Estimates for ideal, clean interfaces

Q: What does ML-predicted r²SCAN+rVV10 give for Pm-3m YPt3(110) on P-3m1 Cs2PtC2(10-10) (remark: this method failed a lab check: work of separation)?
A: The separation work is 0.85 J m-2.

Task: estimate the ML-predicted r²SCAN+rVV10 result for the hexagonal TaSi₂(0001)/L12 VRh₃(111) interface.
Answer: separation work 5.26 J m-2

Q: What does ML-predicted r²SCAN+rVV10 give for La(001) bonded to SiO₂(0001) (quartz type) (remark: this method failed a lab check: a work of adhesion's change between two substrates)?
A: The ideal work of separation (W_sep) is 0.31 J m-2.

Q: What does ML-predicted r²SCAN+rVV10 give for Pnnm Ti2Se(110) on I4/mmm OsAl2(001) (remark: this method failed a lab check: work of separation)?
A: The separation work is 2.88 J m-2.

Task: estimate the ML-predicted r²SCAN+rVV10 result for the trigonal CaI₂(0001)/zinc-blende AlSb(111)A interface.
Answer: separation work 0.18 J m-2

Q: What does ML-predicted r²SCAN+rVV10 give for P63/mmc Cr2AlC(0001) on P3121 Se(10-10) (remark: this method failed a lab check: work of separation)?
A: The separation work is 4.16 J m-2.

Q: What does ML-predicted r²SCAN+rVV10 give for the orthorhombic Rb₂PtS₂(011)/hexagonal ZnS(101̄0) [4H polytype] interface?
A: The separation work is 0.62 J m-2.

Task: estimate the ML-predicted r²SCAN+rVV10 result for Pnma PtSi(011) on Cmcm NbB(111).
Answer: separation work 3.22 J m-2

Q: What does ML-predicted r²SCAN+rVV10 give for the cubic LaSb(100)/trigonal GaPO₄(101̄2) interface (remark: this method failed a lab check: work of separation)?
A: The separation work is 1.65 J m-2.

Task: estimate the ML-predicted r²SCAN+rVV10 result for I4/mcm Cr5B3(001) on I4/mmm Sr3Ti2O7(001) (remark: this method failed a lab check: work of separation).
Answer: separation work 1.71 J m-2

Task: estimate the ML-predicted r²SCAN+rVV10 result for P-62m CaAgP(0001) on R-3m Bi2Se3(0001).
Answer: separation work 0.69 J m-2

Task: estimate the ML-predicted r²SCAN+rVV10 result for the cubic Ir(110)/rhombohedral Ca₂PI(0001) interface (remark: this method failed a lab check: work of separation).
Answer: separation work 0.66 J m-2